Estimates from a network trained on simulations for real and hypothetical materials (not simulated directly).

| Crystal | Symmetry | Case | Method | Remark | Result |
|---|---|---|---|---|---|
| junction between Al₀.₇₅Ga₀.₂₅As₀.₁₈₇₅Sb₀.₈₁₂₅ and InAs, (110) orientation, at the in-plane lattice constant of InAs₀.₆₈₇₅Sb₀.₃₁₂₅ | - | - | ML-HSE06+SOC | this method failed a lab check | valence-band offset (first layer minus the second layer) 0.2 eV |
| Zr₂Sc₂TiCo₅ | #166 | - | ML-r2SCAN | - | K_0 128 GPa |
| Zn₂InGa₃ | #129 | - | ML-r2SCAN | - | heat of formation 0.1 eV atom⁻¹ |
| NbIrTe₄ (2L) | - | - | ML-r2SCAN+rVV10 | this method failed a lab check | work of adhesion 0.36 J m⁻² |
| Ba₃TeSeO₃ | #31 | neutral selenium monovacancy, in the selenium-rich limit | ML-r2SCAN | - | formation energy 1.4 eV |
| junction between NaSbO₃ and LaScO₃, (001) orientation, at the in-plane lattice constant of Ba₀.₅Sr₀.₅Zr₀.₂₅Sn₀.₇₅O₃ | - | - | an ML model of a dielectric-dependent hybrid+SOC | this method failed a lab check | conduction-band offset (second layer minus the first layer) 3.9 eV |
| Y6Pd2Te3Se | C2/m | - | ML-r2SCAN+rVV10 | - | ħω_p 2.1 eV |
| YSnRu₂Cl | #215 | - | ML-r2SCAN+rVV10 | - | K_0 109 GPa |